Within ML-r2SCAN, NaZrPd2 (Fm-3m) is found to have a density of 7.7 g/cm³.

CoSn8SbMoPt2 (Pc) was studied in ML-r2SCAN, where its density equals 9.1 g/cm³.